Q: What does an ML model of a dielectric-dependent hybrid + spin-orbit coupling give for the interface of LaAlO3 with Sr0.5Pb0.5SnO3, pseudomorphic on K0.5Na0.5NbO3(001) (remark: this method failed a lab check)?
A: The valence band offset Ev(LaAlO3) − Ev(Sr0.5Pb0.5SnO3) is -0.46 eV.

Task: estimate the ML model of a dielectric-dependent hybrid + spin-orbit coupling result for the interface of SrHfO3 with LaSc0.75Y0.25O3, pseudomorphic on BiScO3(001) (remark: this method failed a lab check).
Answer: valence band offset Ev(SrHfO3) − Ev(LaSc0.75Y0.25O3) -0.54 eV